Properties predicted by machine learning (not simulated directly)

ML-DFT-r2SCAN run on CaIn₂SnO₆ (P1̄, No. 2) finished: birefringence = 0.07
ML-r2SCAN+rVV10 run on Si24H24O18Ca2 (Pn-3) finished: mean sound speed = 3.0 km/s